Estimates, from a fitted model

# ML-estimated thermal conductivity [W/m·K]; ML-estimated temperature of fusion [K]
BeIn1.982S0.018O4 | 8.5, 2041
magnesium silicide MgSi7 | 13.9, 1180
AsHN2 | 12.6, 702
Ba3GaO4Cl | 1.54, 1824
CeOPSe2 | 1.23, 1306
lanthanum sodium oxide La4Na2O9 | 2.50, 1773
niobium germanide Nb3.1Ge0.9 | 13.2, 2218
Ga-Ni compound Ga2Ni | 73, 1051
NiS1.9Se0.1 | 4.65, 1203
Cu4LaO8Sr2 | 3.69, 1606
RbAg2I3 | 0.164, 631
barium lanthanum fluoride Ba0.31La0.001F2.69 | 1.06, 301
LaGd2H9 | 3.17, 1311
indium phosphide InP2 | 4.17, 1120
AlSiTe3 (space group P-3, no. 147) | 1.25, 941
silver gallium indium selenide AgGa0.64In0.36Se2 | 0.63, 1120
Ta2PdO6 | 7.0, 1983
F6NRb | 0.97, 310
tin carbide SnC | 161, 1450
zinc nickel antimonide ZnNi2Sb | 40.7, 1258
sodium yttrium lutetium fluoride Na2YLuF8 | 3.42, 1182
bismuth zirconium oxide Bi4Zr3O12 (space group I-43d, no. 220) | 1.69, 1652
Ti3Ni3Sb4 | 4.58, 1526
B0.99Ge0.01 | 57, 2197